Surrogate-model predictions for known or invented materials:

When Sr2ZnO6S (space group P-1, no. 2) is calculated with ML-r2SCAN, the energy of formation is -2.34 eV/atom.
We ran ML-r2SCAN with HSE06 band edges on the Si_Al defect in manganese aluminum germanide (space group I4mm, no. 107) (remark: further charges may be stable) and found that its transition level above valence band (0/-1) is 1.34 eV.
When amorphous B2Zn2O5 on 4H-SiC is calculated with ML-r2SCAN with hybrid band edges (remark: a learned potential made the glass; this method failed a lab check), the electron barrier is 0.29 eV.
When Fm-3m K2Se(111) on P42/mnm Ti2N(111) is calculated with ML-r2SCAN+rVV10 (remark: this method failed a lab check), the work of separation is 0.82 J/m².
We ran ML-r2SCAN+rVV10 on amorphous Hf45Al31Si24 oxide (remark: a learned potential made the glass) and found that its Young's modulus is 125 GPa.
We ran ML-HSE06+D3 on CdSc2GeN4 (space group I-42m) and found that its estimated band gap is 3.36 eV.
When Hf2Si on AlGaN2(10-10) is calculated with ML-r2SCAN, the interface energy is -0.04 J/m².
We ran ML-r2SCAN+rVV10 on silver (111) on an anti-anatase-structured dimolybdenum nitride (101) substrate (remark: this method failed a lab check) and found that its work of separation is 2.13 J/m².
When Fe3Si7 (space group Im-3m) is calculated with ML-PBEsol, the estimated band gap is 0.00 eV.
We ran ML-r2SCAN, averaged at 300 K, over all directions on GaHg2CuS4 (space group I-4, no. 82) and found that its mean hole mass is 0.92 mₑ.
When AlRh2Hf4 (space group R-3m, no. 166) is calculated with ML-r2SCAN, the bulk modulus is 149 GPa.
When RhOsK2Cl5 (space group Ibam, no. 72) is calculated with ML-r2SCAN, the bulk modulus is 21.1 GPa.
We ran ML-r2SCAN+rVV10 on a-Si0.65Nb0.35O2.175 (remark: a learned potential made the glass) and found that its Young's modulus is 59 GPa.
When Y6Te2O (space group C2/m) is calculated with ML-r2SCAN, the phonon-limited resistivity at 300 K is 99 μΩ cm.
When amorphous As30Si4S53Se13 is calculated with ML-r2SCAN+D3 (remark: a learned potential made the glass), the estimated gap without tail states is 2.08 eV.
We ran ML-r2SCAN on a neutral La vacancy in La2V2Ga2H2PdRu3 (space group P-43m) (La-rich) and found that its defect formation energy is 3.36 eV.